amorphous La0.5P0.5O1.29N0.14/WSe2 monolayer insulator-semiconductor interface | ML-r2SCAN with hybrid band edges (remark: a learned potential made the glass; this method failed a lab check) | electron barrier: 2.79 eV
amorphous Dy2Hf2O7/Si3Ge insulator-semiconductor interface | ML-r2SCAN with hybrid band edges (remark: a learned potential made the glass; this method failed a lab check; 4f levels left out) | electron barrier: 1.94 eV